Machine-learned estimates follow: all values approximate what the named method would give, and none is a calculation or measurement. Some random noise has been added.

Applied to the Sc0.9Al0.1O1.5/Si (100) interface with substitutional B (remark: an idealized interface; a learned potential made the glass), estimated r2SCAN gives the bulk-to-interface transfer energy (dopant energy at the best interface site minus that in the semiconductor) as -0.5 eV.
Result for a film of Bi (0001) on rutile-type SiO2 (110) with Si at an areal density of 8.7 nm^-2 at the interface (remark: not checked against measurements), estimated r2SCAN level, interfacial work of separation: 0.7 J m⁻².
Within estimated r2SCAN, the interface segregation energy (lowest-energy interface site minus semiconductor bulk site) for one Mo atom in an interstitial position located at the Si (110)/LaGe boundary (remark: an idealized interface) comes to -2.29 eV.
Within estimated r2SCAN+rVV10, the relaxed interfacial work of separation for Ni (001)/Y2SiO5 (001) with 1.0e15 atoms/cm² of F between film and substrate (remark: this method failed a lab check: a work of adhesion's change between two substrates) comes to 1.3 J m⁻².
For the Li_Si–Cr_Si pair in zinc-blende SiGe (F-43m, cubic, an ordered alloy), the estimated HSE06 binding energy (positive if they attract) (between neutral defects) is 0.6 eV.
Based on estimated HSE06, the binding energy of the complex (neutral pair from neutral constituents, positive = bound) for the (As<sub>Ge</sub>–La<sub>Ge</sub>) defect complex in α-germanium is estimated at 1.7 eV.
The estimated r2SCAN dopant segregation energy (positive if the dopant prefers the semiconductor interior to every interface site) for the Ni2Si (Co2Si type)/Ge (111) heterointerface hosting a substitutional Sb atom (remark: an idealized interface) is -1.2 eV.
The estimated HSE06 value of the binding energy (positive if they attract) (between neutral defects) for a nearest-neighbor Co(Si)–F(i) pair in zinc blende Si0.5Ge0.5 (atomically ordered alloy) is 0.7 eV.
In the case of the complex formed by a substitutional selenium impurity and the nitrogen interstitial (Se$_\text{C}$–N$_\text{i}$) in diamond (carbon), the pairing energy for neutral defects (positive means attraction) from estimated HSE06 is 3.4 eV.
The short answer is that the estimated r2SCAN segregation energy (best interface site versus semiconductor bulk, negative values favour pile-up) for Pd at an interstitial site at the boundary between Si (111) and a film of Pt2Si (remark: an idealized interface) is about -0.9 eV.
Estimated HSE06 puts the sequential binding energy (energy with which the preformed neutral cluster holds one further neutral interstitial) for an extra Co atom between lattice sites added to a dopant-vacancy complex of composition B4V in diamond cubic Si (Fd-3m) at 1.9 eV.
With the estimated HSE06 functional, the interstitial-to-cluster binding energy for an interstitial O atom attached to a dopant-vacancy complex of composition Zn4V in diamond-cubic Ge (Fd-3m) (remark: all defects neutral) works out to 2.6 eV.
With estimated r2SCAN, the best-site segregation energy (interface minus semiconductor interior) for an interstitial S atom at the Ge (111) face beneath a layer of Mo3Si (A15) (remark: an idealized interface) is -2.0 eV.
The table lists the estimated r2SCAN film-substrate work of separation (including relaxation, with the impurity remaining on the surface where it is more stable) for the Ta (110)/Nb2O5 (111) boundary decorated with Cl at 0.54 monolayer coverage (remark: not checked against measurements) as about 0.19 J m⁻².
Entry for Nb (110) bonded to TiN (110) with 0.64 ML of H in between (remark: this method has passed no lab check, and failed one on pairs that react): estimated r2SCAN+rVV10 work of separation after relaxation = 3.1 J m⁻².
The estimated r2SCAN data give the segregation energy (energy change on moving the dopant from inside the semiconductor to its most stable interface site) for Be at a site normally held by Si where Rh2Si meets Si (110) (remark: an idealized interface) as about -2.3 eV.
With exchange and correlation described by estimated r2SCAN+rVV10, the work of separation (relaxed separated slabs minus the joined interface, per unit area, with the impurity on its preferred side) for a layer of RuAl (110) on a substrate of YOF (0001) with 8.1e14 atoms/cm² of Cl sandwiched between them (remark: this method failed a lab check: a work of adhesion's change between two substrates) is 0.5 J m⁻².
